## FeCrRhO₄ in #74
ML-r2SCAN+U results
predicted energy gap: 1.15 eV

## ZnNb₂(AsO₄)₂(OH)₂ in #3
ML-r2SCAN+U results
hole effective mass mp*: 5.1 mₑ

## AgCd2InS4 in I-42m, Sc on Cd's site
ML-DD-RSH-CAM results
remark: further charges may be stable
(1+/0) CTL above the VBM: 2.26 eV

## glassy B₀.₅₇Si₀.₂₆Nb₀.₁₇Ox
ML-r2SCAN+rVV10 results
remark: a learned potential made the glass
energy of formation ΔEf: -2.69 eV per atom